Calculated results with some random noise added

| crystal | case | functional | remark | result |
|---|---|---|---|---|
| Y2O3 | +1 state of In_i, bixbyite | approximate HSE06 | - | energy barrier for diffusion (excluding formation) (in all three dimensions) 1.2 eV |
| hexagonal La2O3 | Ti_La with a neighbouring V_La [-2] | approximate r2SCAN | - | migration enthalpy (within the (0 0 1) plane) 1.58 eV |
| α-Al2O3 | substitutional Ga on the Al site and the Hf_Al substitutional defect on neighbouring sites | approximate HSE06 | some electrons of Ga_Al–Hf_Al(-3) may be the host's own | (-1/-3) level measured from the valence band maximum 7.62 eV |
| tetragonal SnO | V_O defect adjacent to substitutional Ga on the Sn site | approximate HSE06 | - | binding energy (positive if they attract) (between neutral defects) 0.37 eV |